Estimates, from a fitted model

# ML-estimated bandgap [electronvolts]; ML-estimated highest zone-centre phonon frequency [cm-1]; ML-estimated thermal conductivity [W m⁻¹ K⁻¹]; ML-estimated bulk modulus B [GPa]
Mg$_{0.4}$Zn$_{0.6}$O = 4.17 610 18 130
monoclinic TlSb$_{2}$Se$_{4}$Br (No. 12) = 1.28 220 0.55 24
CdInAlS$_{4}$ = 3.23 430 1.8 41
orthorhombic Ba$_{2}$InSbS$_{5}$ (No. 62) = 2.43 350 0.8 42
CuTi1.29V0.71Se4 (Fd-3m) = 0.16 320 1.0 80
KCr3Se5 = 0.85 290 2.0 53
Nd$_{2}$MoO$_{5}$ = 0.80 730 3.1 140
Zn$_{2}$Cd$_{3}$SeS$_{4}$ = 2.59 330 3.6 64